Estimated by a model fitted to DFT

At the ML-r2SCAN+rVV10 level, the CoSi(100)/hexagonal BN(0001) interface (remark: this method failed a lab check: work of separation) shows an interfacial work of separation of 0.43 J/m2.
At the ML-r2SCAN+rVV10 level, the MgAl2Se4(0001)/WSe2(0001) interface shows an interfacial work of separation of 0.25 J/m2.
According to ML-r2SCAN+rVV10, I4/mmm NbGa3(001) on P43212 SiO2(101) (remark: this method failed a lab check: work of separation) has an interfacial work of separation of 1.66 J/m2.
At the ML-r2SCAN+rVV10 level, Fd-3m ScNi2(100) on P21/m TiS3(001) (remark: this method failed a lab check: work of separation) shows an interfacial work of separation of 3.7 J/m2.
At the ML-r2SCAN+rVV10 level, the YPd3(110)/CuInS2(103) interface (remark: this method failed a lab check: work of separation) shows an interfacial work of separation of 2.23 J/m2.
According to ML-r2SCAN+rVV10, the Sc5Si3(10-10)/TiB(101) interface has an interfacial work of separation of 4.27 J/m2.
At the ML-r2SCAN+rVV10 level, the WSi2(101)/Zr(10-10) interface shows an interfacial work of separation of 4.18 J/m2.
According to ML-r2SCAN+rVV10, the Tb(10-10)/Ti3InN(100) interface has an interfacial work of separation of 2.62 J/m2.